Pu₂Te₄O₁₁Cl₂ (space group P1̄)
functional: ML-r²SCAN+U
effective mass of electrons: 32 m0

RaSr₂₈As₁₈Au₄ (space group I4̄m2)
functional: ML-r²SCAN+rVV10
effective mass of electrons: 1.2 m0

AlLiSiTe₄ (space group Pm)
functional: ML-r2SCAN meta-GGA
effective mass of electrons: 0.4 m0

Cu₂LiRbCl₄ (space group Pmma)
functional: ML-r²SCAN+rVV10
effective mass of electrons: 0.5 m0

Ba₂NO₂SI (space group P2₁/m)
functional: ML-r²SCAN+rVV10
effective mass of electrons: 1.9 m0

V₂Ni₂O₇ (space group C2/c)
functional: ML-r2SCAN meta-GGA
effective mass of electrons: 5 m0

TiNaCs₂SF₅ (space group P1̄)
functional: ML-r2SCAN meta-GGA
effective mass of electrons: 24 m0

Eu2BN2Br (space group R-3m)
functional: ML-r2SCAN meta-GGA
effective mass of electrons: 0.5 m0

Ca₃CsP₂H (space group Pnma)
functional: ML-r2SCAN meta-GGA
effective mass of electrons: 1.1 m0

C₁₀F₁₂S₃ (space group P1̄)
functional: ML-r²SCAN+rVV10
effective mass of electrons: 4 m0

CrAlSe₃ (space group Cmc2₁)
functional: ML-r²SCAN+rVV10
effective mass of electrons: 1.8 m0

Cd₆Rb₂Te₇Se₂S₂ (space group P3̄)
functional: ML-r²SCAN+rVV10
effective mass of electrons: 0.4 m0

WCoBa₂S₆ (space group Cmc2₁)
functional: ML-r²SCAN+U
effective mass of electrons: 2.5 m0

Hf₂CdCaO₆ (space group P2₁/m)
functional: ML-r2SCAN meta-GGA
effective mass of electrons: 0.5 m0

Tl₂Cs₃Cl₉ (space group R3̄c)
functional: ML-r²SCAN+rVV10
effective mass of electrons: 0.7 m0

Sm₃Si₂O₈Cl (space group Pnma)
functional: ML-r2SCAN meta-GGA
effective mass of electrons: 1.0 m0

Mn₃Na₂Se₄ (space group Ibam)
functional: ML-r²SCAN+rVV10
effective mass of electrons: 4 m0

Sr4TiZr3O12 (space group P-1)
functional: ML-r2SCAN meta-GGA
effective mass of electrons: 0.8 m0

C₁₂H₁₄O₄S₃ (space group P1̄)
functional: ML-r²SCAN+rVV10
effective mass of electrons: 6 m0

BeZn₃O₄ (space group Pmn2₁)
functional: ML-r2SCAN meta-GGA
effective mass of electrons: 0.3 m0

Gd₃OSF₅ (space group Pm)
functional: ML-r2SCAN meta-GGA
effective mass of electrons: 15 m0

WAc₂N₄ (space group C2/m)
functional: ML-r2SCAN meta-GGA
effective mass of electrons: 0.8 m0

Cs2WF7 (space group C2/c)
functional: ML-r²SCAN+U+rVV10
effective mass of electrons: 23 m0

ZnMgSiO₄ (space group P1)
functional: ML-r2SCAN meta-GGA
effective mass of electrons: 0.4 m0

Sr₂AsO₃Pa (space group P2₁2₁2₁)
functional: ML-r2SCAN meta-GGA
effective mass of electrons: 11 m0

Zn₇As₁₀ (space group Fdd2)
functional: ML-r2SCAN meta-GGA
effective mass of electrons: 0.28 m0

Cr₂F₅ (space group C2/c)
functional: ML-r²SCAN+U
effective mass of electrons: 3 m0

BiSr₂Cs₂P (space group P4mm)
functional: ML-r²SCAN+rVV10
effective mass of electrons: 0.24 m0

Ag₂PdF₆ (space group P1̄)
functional: ML-r²SCAN+rVV10
effective mass of electrons: 2.5 m0

Li₄Mn₃TeB₄O₁₂ (space group P1)
functional: ML-r²SCAN+U
effective mass of electrons: 6 m0

Mo₄InTl₇S₁₆ (space group I4̄c2)
functional: ML-r²SCAN+rVV10
effective mass of electrons: 2.7 m0

Mg₃YBa₃As₃P₂ (space group P6₃/mmc)
functional: ML-r²SCAN+rVV10
effective mass of electrons: 0.5 m0